Typical value at room temperature, ML-estimated average atomic volume of NaMgNbO4: 12.3 Å³